Surrogate-model predictions

Compound  Symmetry  Case  Theory  Remark  Result
bixbyite In₂O₃  -  sulfur substituting for oxygen paired with an indium vacancy  ML-predicted HSE06  shallow levels aren't counted  transition level ε(+2/+3) measured from the VBM 1.68 eV
diamond cubic Si  Fd-3m  interstitial H next to interstitial K  ML-estimated HSE06  -  association energy for neutral defects (positive = bound) 1.47 eV
zircon-type HfSiO₄  -  gallium substituting for silicon paired with titanium substituting for hafnium  surrogate HSE06  shallow levels aren't counted  transition level ε(-2/-1) measured from the VBM 4.31 eV
β-Si₃N₄  -  silver substituting for silicon paired with iron substituting for silicon  ML-estimated HSE06  -  association energy for Ag_Si⁰ + Fe_Si⁺¹ ⇌ (Ag_Si–Fe_Si)⁺¹ (positive = bound) 0.72 eV
3C-SiC  F-43m  diffusion of interstitial copper, q = +2  ML-estimated r²SCAN  -  migration barrier 1.98 eV
rhombohedral YOF  R-3m  diffusion of interstitial bromine, q = -1  ML-HSE06  -  migration barrier 1.25 eV
wurtzite BeO  -  zinc substituting for beryllium paired with a copper interstitial defect  ML-estimated HSE06  shallow levels aren't counted  transition level ε(+1/+2) measured from the VBM 2.82 eV
monoclinic ZrO₂  -  tin substituting for zirconium paired with a fluorine interstitial defect  surrogate HSE06  shallow levels aren't counted  transition level ε(0/+1) measured from the VBM 0.58 eV
TaN  P-6m2  Sn migration by the vacancy mechanism, WC-type, on Ta's site, paired with a vacancy of Ta  surrogate r²SCAN  -  migration barrier 3.5 eV
wurtzite GaN  P63mc  P on N's site next to interstitial Cl  estimated HSE06  -  association energy for P_N⁺¹ + Clᵢ⁺¹ ⇌ (P_N–Clᵢ)⁺² (positive = bound) 0.37 eV
alpha-SnO  P4/nmm  Al on Sn's site next to Y on Sn's site  ML-predicted HSE06  -  association energy for neutral defects (positive = bound) 0.64 eV
CaF₂  Fm-3m  carbon substituting for fluorine paired with a hydrogen interstitial defect  ML-estimated HSE06  -  association energy for EF = Ev + Eg/2 (positive = bound) 2.94 eV
zinc-blende SiGe  -  nitrogen substituting for germanium paired with zinc substituting for germanium, an ordered alloy  ML-estimated HSE06  -  association energy for N_Ge⁰ + Zn_Ge⁻² ⇌ (N_Ge–Zn_Ge)⁻² (positive = bound) 0.31 eV
HfZrO4  Pc  Si on O's site next to interstitial O, an ordered alloy  ML-predicted HSE06  shallow levels aren't counted  transition level ε(-4/-2) measured from the VBM 3.97 eV
zircon (ZrSiO₄)  -  lanthanum substituting for zirconium paired with scandium substituting for silicon  ML-predicted HSE06  shallow levels aren't counted  transition level ε(-2/-1) measured down from the CBM 5.32 eV
rutile (TiO₂)  -  niobium substituting for titanium paired with a beryllium interstitial defect  estimated HSE06  -  association energy for neutral defects (positive = bound) 0.04 eV